Neither calculated nor measured, every value below is a machine-learned model's estimate of what the named method would find. Some random noise has been added.

The value we adopt for the ML-estimated HSE06 hybrid DFT binding energy of the complex for neutral defects (energy released on pairing) of a F interstitial next to a Zr interstitial in zinc-blende Si0.5Ge0.5 (ordered alloy structure) is about 1.2 eV.
For a film of Cd(0001) on LiTaO₃(112̄0) with nitrogen at a coverage of 1/4 ML at the interface (remark: this method failed a lab check: a work of adhesion's change between two substrates), ML-estimated r2SCAN+rVV10 gives the relaxed work of separation (cost per unit area of detaching the film, with the impurity on the more favourable face) as 0.6 J/m2.
The ML-estimated HSE06 hybrid DFT data give the binding energy (positive if they attract) (between neutral defects) for the Mn<sub>Ge</sub>–Nb<sub>Ge</sub> center in zinc-blende SiGe (ordered arrangement of the alloy atoms) as 1.4 eV.
Here the relaxed work of separation for Re(0001) deposited over 8.7 boron atoms per square nanometre on AlN(112̄0) (remark: not checked against measurements) is given by ML-estimated r2SCAN meta-GGA as 3.12 J/m2.
In the ML-estimated HSE06 hybrid DFT description of a substitutional Hf dopant complexed with a substitutional Se dopant in diamond-cubic Ge, the binding energy (neutral defects, positive = bound) is 1.8 eV.
ML-estimated HSE06 hybrid DFT puts the binding energy of the complex (energy released on pairing) for neutral defects for the Bi-Pd pair (Bi(O)–Pd(Ge)) in tetragonal GeO2 at about 2.61 eV.
In the case of Li on Ge's site next to interstitial O in zinc-blende SiGe (F-43m, an ordered alloy), the binding energy of the complex for neutral pair from neutral constituents (energy released on pairing) from ML-estimated HSE06 hybrid DFT is 1.97 eV.
The binding energy of the complex (neutral pair from neutral constituents, energy released on pairing) for Na on Ge's site next to interstitial F in diamond-cubic Ge (Fd-3m), according to ML-estimated HSE06 hybrid DFT, is about 1.9 eV.
Within ML-estimated HSE06 hybrid DFT, the pair binding energy (energy cost of separating the pair) for neutral pair from neutral constituents for Au on In's site next to interstitial Ag in CuAu-I ordered InGaAs2 (P-4m2, an ordered alloy) comes to about 1.0 eV.
As for a defect pair of the Ta interstitial and the S interstitial in zinc-blende SiGe (F-43m, an ordered alloy), the pairing energy for neutral pair from neutral constituents (positive if bound) with ML-estimated HSE06 hybrid DFT comes out at 0.7 eV.
The dopant segregation energy for the chromium interstitial at the buried interface of Y₀.₈Sr₀.₂O₁.₄-covered Si(100) (remark: an idealized interface; a learned potential made the glass), according to ML-estimated r2SCAN meta-GGA, is 0.2 eV.
Next is N on C's site next to interstitial Ru in 3C-SiC (F-43m), where ML-estimated HSE06 hybrid DFT puts the complex binding energy (neutral pair from neutral constituents, energy released on pairing) at 1.2 eV.
The entry for the Sr(001)/Ti-terminated Ti₅Si₃(0001) interface with an amount of sulfur equivalent to 1.62 ML (remark: this method has passed no lab check, and failed one on pairs that react) records the ML-estimated r2SCAN+rVV10 relaxed adhesion energy (work per area to split the interface, minimized over which surface keeps the impurity) as 1.06 J/m2.
The Eb (positive means attraction) for neutral pair from neutral constituents obtained with ML-estimated HSE06 hybrid DFT for Sr at a substitutional site complexed with a Cu interstitial defect in α-Ge is 2.0 eV.
In the case of a defect pair in 1L MoTe₂ with antimony on the Mo sublattice next to titanium substituting for Te, the pairing energy (isolated neutral defects minus neutral pair, positive if bound) from ML-estimated HSE06 hybrid DFT is 1.1 eV.
In ML-estimated HSE06 hybrid DFT, the trapping energy (energy released when the neutral cluster binds one more neutral interstitial) associated with a single iron interstitial bound to a vacant site bordered by four Be in substitutional positions in diamond cubic Si (Fd-3m) is 2.23 eV.
Note on the Mg_Si substitutional defect at the HfW₂/Si(110) interface (remark: an idealized interface): segregation energy (negative when the best interface site is more stable than a site inside the semiconductor) with ML-estimated r2SCAN meta-GGA is -3.52 eV.
